Estimated by a model fitted to DFT

Within ML-predicted r²SCAN+rVV10, R-3m Bi4Se3(0001) on P63/mmc WSe2(0001) (remark: this method failed a lab check: work of separation) is found to have an ideal work of separation of 0.33 J m-2.
TmIn3(110) (Pm-3m)/Pt2Ge(10-11) (P-62m) was studied in ML-predicted r²SCAN+rVV10, where its ideal work of separation equals 3.17 J m-2.
Within ML-predicted r²SCAN+rVV10, Co2FeAl(110) (Fm-3m)/SrZnO2(100) (Pnma) (remark: this method failed a lab check: work of separation) is found to have an ideal work of separation of 1.58 J m-2.
ThNiSn(110) (F-43m)/ScTaO4(010) (P2/c) was studied in ML-predicted r²SCAN+rVV10, where its ideal work of separation equals 0.98 J m-2.
Ni5Ge3(110) (C2)/Er(10-10) (P63/mmc) was studied in ML-predicted r²SCAN+rVV10, where its ideal work of separation equals 3.69 J m-2.
Within ML-predicted r²SCAN+rVV10, BaAg5(10-10) (P6/mmm)/Mo2C(101) (Pbcn) is found to have an ideal work of separation of 2.52 J m-2.
Cu2GeTe3(010) (Imm2)/Ti2AlN(0001) (P63/mmc) was studied in ML-predicted r²SCAN+rVV10, where its ideal work of separation equals 2.77 J m-2.
Within ML-predicted r²SCAN+rVV10, a Ba(110)/SiO2(0001) (quartz structure) stack (remark: this method failed a lab check: a work of adhesion's change between two substrates) is found to have an ideal work of separation of 0.4 J m-2.
Au(110) (Fm-3m)/TiSi2(001) (Fddd) was studied in ML-predicted r²SCAN+rVV10, where its ideal work of separation equals 2.95 J m-2.
YPd3(111) (Pm-3m)/Ti5Al2C3(0001) (R-3m) was studied in ML-predicted r²SCAN+rVV10, where its ideal work of separation equals 3.91 J m-2.
Within ML-predicted r²SCAN+rVV10, LuRh2(111) (Fd-3m)/TaN(10-10) (P-62m) is found to have an ideal work of separation of 4.23 J m-2.
K2Se(111) (Fm-3m)/InSe(0001) (R3m) was studied in ML-predicted r²SCAN+rVV10, where its ideal work of separation equals 0.2 J m-2.
Within ML-predicted r²SCAN+rVV10, ZnSnF6(11-20) (R-3)/ScPO4(110) (I41/amd) is found to have an ideal work of separation of 1.04 J m-2.
Within ML-predicted r²SCAN+rVV10, Co2MnGa(100) (Fm-3m)/ScPt3(100) (Pm-3m) is found to have an ideal work of separation of 5.44 J m-2.
SrSn2As2(0001) (R-3m)/Al5C3N(0001) (P63/mmc) was studied in ML-predicted r²SCAN+rVV10 (remark: this method failed a lab check: work of separation), where its ideal work of separation equals 0.38 J m-2.
Within ML-predicted r²SCAN+rVV10, GaAs(100) (F-43m)/PrOBr(001) (P4/nmm) is found to have an ideal work of separation of 0.44 J m-2.
TaTe2(20-1) (C2/m)/GeO2(01-11) (P3121) was studied in ML-predicted r²SCAN+rVV10 (remark: this method failed a lab check: work of separation), where its ideal work of separation equals 0.67 J m-2.
AuSn4(010) (Ccce)/YPt2(111) (Fd-3m) was studied in ML-predicted r²SCAN+rVV10, where its ideal work of separation equals 2.22 J m-2.
Within ML-predicted r²SCAN+rVV10, R-3c NaNO3(10-11) on P2/c YTaO4(001) is found to have an ideal work of separation of 0.65 J m-2.
Bi2Ir2O7(111) (Fd-3m)/ThNi2(0001) (P6/mmm) was studied in ML-predicted r²SCAN+rVV10, where its ideal work of separation equals 4.7 J m-2.
Within ML-predicted r²SCAN+rVV10, P63mc MgTe(10-10) on C2/c SrAl4O7(110) is found to have an ideal work of separation of 1.36 J m-2.
Y2Ti2O7(110) (Fd-3m)/InGaP2(100) (P-4m2) [zincblende (110)] was studied in ML-predicted r²SCAN+rVV10, where its ideal work of separation equals 0.63 J m-2.
Within ML-predicted r²SCAN+rVV10, Sc(0001) on BaWO4(101) (scheelite structure) (remark: this method failed a lab check: a work of adhesion's change between two substrates) is found to have an ideal work of separation of 1.05 J m-2.
Fm-3m YSe(100) on Pm-3m YbIn(110) was studied in ML-predicted r²SCAN+rVV10, where its ideal work of separation equals 1.07 J m-2.